Predictions of a model fitted to DFT for materials that may not exist (not simulated directly)

We ran ML-r²SCAN+rVV10 on a neutral missing indium atom in InMgS4Y [P4_122] (under indium-rich conditions) and found that its formation enthalpy is 5.42 eV.